These calculated values have been blurred a little, so none is exact.

When AlGaN₂(101̄0) contacted by ScAs (remark: this method failed its lab check) is treated with approximate r²SCAN with HSE06 band edges, the ΦBp is 2.00 eV.
According to approximate DFT-HSE06, the interfacial segregation energy relative to bulk AlAs for H as an interstitial at the interface of AlAs on GaAs(001) (1.56×10¹⁴ per cm²) (remark: a nearly equal site gives another shift) equals about 0.0 eV.
The interfacial segregation energy relative to bulk In₀.₅Al₀.₅P that approximate DFT-r2SCAN assigns to Te in place of P at the interface of In0.5Al0.5P on In0.5Ga0.5P(001) (1.55×10¹⁴ per cm²) is 0.0 eV.
Evaluating the metastable (+/0) level's depth below the conduction band minimum for the Liᵢ-V_Hf complex in monoclinic hafnium dioxide (P2₁/c) (remark: the host may rearrange around v_Hf–Li_i(+1); the host may rearrange around v_Hf–Li_i(0)) with approximate DFT-HSE06 gives 4.7 eV.
With approximate PBE0, the association energy (positive = bound) for (S_O-V_O)²⁺ from S_O⁰ + V_O²⁺ for S on O's site next to a vacancy of O in wurtzite ZnO (P63mc) is about 0.0 eV.
As for orthorhombic TiSi(001) deposited on hexagonal MoS₂(0001) (remark: this method failed a lab check: a barrier's change between two metals on one substrate), the ΦBp with approximate r²SCAN+rVV10 with HSE06 band edges comes out at about 1.0 eV.
For AlSb(001) contacted by Gd (remark: this method failed a lab check: a barrier's change between two contacts on one III–V crystal; this method failed a lab check: a barrier's change between two nitrides or other such compounds on Si or Ge; 4f levels left out), approximate r²SCAN with HSE06 band edges gives the ΦBn as about 0.13 eV.
If approximate HSE06 + SOC is used for the Zn₀.₅₆₂₅Mg₀.₄₃₇₅S/Zn₀.₇₅Mg₀.₂₅S heterojunction on Zn₀.₅₆₂₅Mg₀.₄₃₇₅S(001), the resulting valence band discontinuity ΔEv (positive if higher in the first layer) is -0.37 eV.
For migration of the W_Al–V_Al pair in fcc aluminium, we find the approximate DFT-r2SCAN activation energy for diffusion (Ea) to be 3.3 eV.
If approximate HSE06 + SOC is used for the InAs₀.₅Sb₀.₅/InAs₀.₃₇₅Sb₀.₆₂₅ heterojunction on InP₀.₃₇₅Sb₀.₆₂₅(001) (remark: a layer has next to no gap), the resulting valence band discontinuity ΔEv (positive if higher in the first layer) is -0.14 eV.
Based on approximate DFT-HSE06, the association energy (positive = bound) for neutral defects for the P_C-Mg_C complex in C (carbon) (Fd3̄m) is estimated at 4.18 eV.
The approximate PBE0 association energy (positive = bound) for (Ge_Al-La_Al)⁻ from Ge_Al⁻ + La_Al⁰ for the La_Al-Ge_Al complex in sapphire (aluminium oxide) is 0.10 eV.
For a system consisting of the Fe_Ga-Ca_Ga complex in wurtzite gallium(III) nitride (P6₃mc), the approximate DFT-HSE06 association energy (positive = bound) for neutral defects is 0.35 eV.
